Estimated by a model fitted to DFT

BaSe (100)/NaMgAs (001) interface / ML-r²SCAN+rVV10 / work of separation: 0.36 J/m²
SrGa4 (112)/YH2 (110) interface / ML-r²SCAN+rVV10 / work of separation: 1.34 J/m²
NbAs (001)/Ti6O (10-10) interface / ML-r²SCAN+rVV10 / work of separation: 5.45 J/m²
HfIr3 (111)/ScNi2 (111) interface / ML-r²SCAN+rVV10 / work of separation: 4.81 J/m²
In (001)/Sr3SnO (100) interface / ML-r²SCAN+rVV10 / work of separation: 1.19 J/m²
InAs (110)/MnPS3 (001) interface / ML-r²SCAN+rVV10 / work of separation: 0.23 J/m²
PdHg (110)/WSi2 (101) interface / ML-r²SCAN+rVV10 / work of separation: 2.47 J/m²
Co2Al9 (001)/Mo2N (001) interface / ML-r²SCAN+rVV10 / work of separation: 3.73 J/m²